# Estimates from a network trained on simulations for real and hypothetical materials (not calculations)

the junction between SrTiO₃ and LaAlₓY₁₋ₓO₃ (x = 0.5), coherently strained to (001)-oriented La₀.₅Bi₀.₅AlO₃ was studied in an ML model of a dielectric-dependent hybrid + SOC (remark: this method failed a lab check), where its electron barrier from the first layer into the second layer equals 3.02 eV.
LaIn0.25Lu0.75O3/Ba0.5Pb0.5SnO3 on PrScO3(001) was studied in an ML model of a dielectric-dependent hybrid + SOC (remark: this method failed a lab check), where its electron barrier from the first layer into the second layer equals -3.43 eV.
Within an ML model of a dielectric-dependent hybrid + SOC, Ba0.5Sr0.5TiO3/LaAlO3 on KTa0.5Sb0.5O3(001) (remark: this method failed a lab check) is found to have an electron barrier from the first layer into the second layer of 1.79 eV.
the junction between PbHfO₃ and BiScₓIn₁₋ₓO₃ (x = 0.25), coherently strained to (001)-oriented BaZrO₃ was studied in an ML model of a dielectric-dependent hybrid + SOC (remark: this method failed a lab check), where its electron barrier from the first layer into the second layer equals 0.08 eV.
β-Al0.5In0.25Ga1.25O3/β-AlIn0.25Ga0.75O3 on β-Al1.25Ga0.75O3(−201) was studied in an ML model of a dielectric-dependent hybrid + SOC (remark: this method failed a lab check), where its electron barrier from the first layer into the second layer equals 0.39 eV.
the junction between LaAlₓY₁₋ₓO₃ (x = 0.25) and KTaO₃, coherently strained to (001)-oriented KTaO₃ was studied in an ML model of a dielectric-dependent hybrid + SOC (remark: this method failed a lab check), where its electron barrier from the first layer into the second layer equals -3.05 eV.
the junction between KTaₓNb₁₋ₓO₃ (x = 0.75) and KTaₓSb₁₋ₓO₃ (x = 0.5), coherently strained to (001)-oriented KTa₀.₂₅Sb₀.₇₅O₃ was studied in an ML model of a dielectric-dependent hybrid + SOC (remark: this method failed a lab check), where its electron barrier from the first layer into the second layer equals 1.24 eV.
the junction between KₓAg₁₋ₓSbO₃ (x = 0.5) and PbGeO₃, coherently strained to (001)-oriented KNbO₃ was studied in an ML model of a dielectric-dependent hybrid + SOC (remark: this method failed a lab check), where its electron barrier from the first layer into the second layer equals 0.08 eV.
Within an ML model of a dielectric-dependent hybrid + SOC, the junction between BaTiO₃ and SrZrₓTi₁₋ₓO₃ (x = 0.25), coherently strained to (001)-oriented SrTiO₃ (remark: this method failed a lab check) is found to have an electron barrier from the first layer into the second layer of 0.11 eV.
Within an ML model of a dielectric-dependent hybrid + SOC, the junction between BaₓSr₁₋ₓTiO₃ (x = 0.5) and LaAlₓSc₁₋ₓO₃ (x = 0.5), coherently strained to (001)-oriented Ba₀.₅Pb₀.₅TiO₃ (remark: this method failed a lab check) is found to have an electron barrier from the first layer into the second layer of 2.75 eV.
Within an ML model of a dielectric-dependent hybrid + SOC, the junction between LaAlₓIn₁₋ₓO₃ (x = 0.5) and KTaₓNb₁₋ₓO₃ (x = 0.5), coherently strained to (001)-oriented Sr₀.₅Pb₀.₅TiO₃ (remark: this method failed a lab check) is found to have an electron barrier from the first layer into the second layer of -3.10 eV.
Within an ML model of a dielectric-dependent hybrid + SOC, the junction between La₀.₅Y₀.₅Al₀.₇₅In₀.₂₅O₃ and PbTiO₃, coherently strained to (001)-oriented LaGaO₃ (remark: this method failed a lab check) is found to have an electron barrier from the first layer into the second layer of -3.09 eV.
Within an ML model of a dielectric-dependent hybrid + SOC, BaTiO3/Y0.5Bi0.5ScO3 on Ba0.5Pb0.5Zr0.5Sn0.5O3(001) (remark: this method failed a lab check) is found to have an electron barrier from the first layer into the second layer of 1.47 eV.
Within an ML model of a dielectric-dependent hybrid + SOC, CaSnO3/CaHf0.25Sn0.75O3 on K0.5Na0.5Ta0.25Nb0.75O3(001) (remark: this method failed a lab check) is found to have an electron barrier from the first layer into the second layer of 0.81 eV.
the junction between β-(AlₓGa₁₋ₓ)₂O₃ (x = 0.25) and β-(AlₓGa₁₋ₓ)₂O₃ (x = 0.625), coherently strained to (010)-oriented β-Al₁.₅In₀.₅O₃ was studied in an ML model of a dielectric-dependent hybrid + SOC (remark: this method failed a lab check), where its electron barrier from the first layer into the second layer equals 0.82 eV.
Within an ML model of a dielectric-dependent hybrid + SOC, BiScO3/Sr0.5Ca0.5Sn0.25Ti0.75O3 on La0.5Y0.5ScO3(001) (remark: this method failed a lab check) is found to have an electron barrier from the first layer into the second layer of -0.55 eV.
the junction between β-(AlₓGa₁₋ₓ)₂O₃ (x = 0.125) and β-Al₀.₇₅In₀.₅Ga₀.₇₅O₃, coherently strained to (−201)-oriented β-In₀.₂₅Ga₁.₇₅O₃ was studied in an ML model of a dielectric-dependent hybrid + SOC (remark: this method failed a lab check), where its electron barrier from the first layer into the second layer equals 0.16 eV.
the junction between BiScₓLu₁₋ₓO₃ (x = 0.5) and LaAlₓSc₁₋ₓO₃ (x = 0.5), coherently strained to (001)-oriented KTa₀.₅Nb₀.₅O₃ was studied in an ML model of a dielectric-dependent hybrid + SOC (remark: this method failed a lab check), where its electron barrier from the first layer into the second layer equals 1.76 eV.
the AgNbO3–BiY0.5Al0.5O3 heterointerface, strained to LaInO3 (001) was studied in an ML model of a dielectric-dependent hybrid + SOC (remark: this method failed a lab check), where its electron barrier from the first layer into the second layer equals 0.93 eV.
Within an ML model of a dielectric-dependent hybrid + SOC, AgTaO3/KTaO3 on PrScO3(001) (remark: this method failed a lab check) is found to have an electron barrier from the first layer into the second layer of -0.11 eV.
the junction between LaₓBi₁₋ₓScO₃ (x = 0.5) and CaₓSr₁₋ₓTiO₃ (x = 0.5), coherently strained to (001)-oriented CaHfO₃ was studied in an ML model of a dielectric-dependent hybrid + SOC (remark: this method failed a lab check), where its electron barrier from the first layer into the second layer equals -0.93 eV.
the junction between PbZrₓGe₁₋ₓO₃ (x = 0.25) and KTaO₃, coherently strained to (001)-oriented KNb₀.₅Sb₀.₅O₃ was studied in an ML model of a dielectric-dependent hybrid + SOC (remark: this method failed a lab check), where its electron barrier from the first layer into the second layer equals -0.13 eV.
Within an ML model of a dielectric-dependent hybrid + SOC, the junction between β-(InₓGa₁₋ₓ)₂O₃ (x = 0.125) and β-(AlₓGa₁₋ₓ)₂O₃ (x = 0.375), coherently strained to (010)-oriented β-Ga₂O₃ (remark: this method failed a lab check) is found to have an electron barrier from the first layer into the second layer of 1.01 eV.
the junction between β-(AlₓGa₁₋ₓ)₂O₃ (x = 0.75) and β-Ga₂O₃, coherently strained to (001)-oriented β-AlGaO₃ was studied in an ML model of a dielectric-dependent hybrid + SOC (remark: this method failed a lab check), where its electron barrier from the first layer into the second layer equals -1.40 eV.
the junction between NaSbO₃ and LaₓY₁₋ₓLuO₃ (x = 0.5), coherently strained to (001)-oriented PbHfO₃ was studied in an ML model of a dielectric-dependent hybrid + SOC (remark: this method failed a lab check), where its electron barrier from the first layer into the second layer equals 3.95 eV.
Within an ML model of a dielectric-dependent hybrid + SOC, the junction between β-(InₓGa₁₋ₓ)₂O₃ (x = 0.125) and β-Al₁.₂₅In₀.₂₅Ga₀.₅O₃, coherently strained to (010)-oriented β-AlIn₀.₂₅Ga₀.₇₅O₃ (remark: this method failed a lab check) is found to have an electron barrier from the first layer into the second layer of 1.01 eV.
β-Al0.5In0.5GaO3/β-Al1.25In0.5Ga0.25O3 on β-Ga2O3(010) was studied in an ML model of a dielectric-dependent hybrid + SOC (remark: this method failed a lab check), where its electron barrier from the first layer into the second layer equals 0.53 eV.
Within an ML model of a dielectric-dependent hybrid + SOC, the junction between β-(InₓGa₁₋ₓ)₂O₃ (x = 0.125) and β-AlGaO₃, coherently strained to (−201)-oriented β-Al₁.₅Ga₀.₅O₃ (remark: this method failed a lab check) is found to have an electron barrier from the first layer into the second layer of 1.08 eV.
Within an ML model of a dielectric-dependent hybrid + SOC, the junction between Ba₀.₅Ca₀.₅Hf₀.₂₅Sn₀.₇₅O₃ and AgTaₓNb₁₋ₓO₃ (x = 0.5), coherently strained to (001)-oriented SrTiO₃ (remark: this method failed a lab check) is found to have an electron barrier from the first layer into the second layer of -1.48 eV.
LaSc0.25In0.75O3/KTaO3 on SrHfO3(001) was studied in an ML model of a dielectric-dependent hybrid + SOC (remark: this method failed a lab check), where its electron barrier from the first layer into the second layer equals -1.87 eV.
Within an ML model of a dielectric-dependent hybrid + SOC, β-Al1.5Ga0.5O3/β-In0.25Ga1.75O3 on β-In0.25Ga1.75O3(001) (remark: this method failed a lab check) is found to have an electron barrier from the first layer into the second layer of -1.33 eV.
Within an ML model of a dielectric-dependent hybrid + SOC, K0.5Ag0.5TaO3/BaTiO3 on KNbO3(001) (remark: this method failed a lab check) is found to have an electron barrier from the first layer into the second layer of -0.27 eV.